Q: What does ML-r2SCAN and r2SCAN+rVV10 give for Ba3LaScS6 (space group R-3c)?
A: The α$_{el}$ is 43.1 Å³ per formula unit.

Q: What does ML-HSE06 give for orthorhombic GeSe (space group Aea2, no. 41)?
A: The α$_{el}$ is 9.1 Å³ per formula unit.

Task: estimate the ML-r2SCAN result for rhombohedral Nb$_{2}$Ta$_{3}$Ce$_{5}$O$_{20}$ (space group R3, no. 146).
Answer: α$_{el}$ 51.4 Å³ per formula unit

Task: estimate the ML-HSE06 result for triclinic Sc$_{4}$CaO$_{6}$F$_{2}$ (space group P$\bar{1}$, no. 2).
Answer: α$_{el}$ 16.7 Å³ per formula unit

Q: What does ML-r2SCAN give for orthorhombic CuAg$_{2}$Cl$_{4}$ (space group Cmce, no. 64)?
A: The α$_{el}$ is 19.3 Å³ per formula unit.

Q: What does ML-HSE06 give for orthorhombic WRb$_{2}$S$_{4}$ (space group Pnma, no. 62)?
A: The α$_{el}$ is 24.2 Å³ per formula unit.

Q: What does ML-HSE06 give for La2Lu6AlFeO14 (space group Cmcm)?
A: The α$_{el}$ is 38.3 Å³ per formula unit.

Q: What does ML-HSE06 give for cubic BaI$_{2}$F$_{12}$ (space group P$\bar{4}$3m, no. 215)?
A: The α$_{el}$ is 18.1 Å³ per formula unit.